Q: What does ML-r²SCAN with HSE06 band edges give for the AlGaSb2(001)/YCo5 interface (remark: this method failed a lab check)?
A: The electron injection barrier is 0.32 eV.

Task: estimate the ML-r²SCAN with HSE06 band edges result for the ZnO(000-1)/Sb interface (remark: this method failed a lab check).
Answer: electron injection barrier 0.73 eV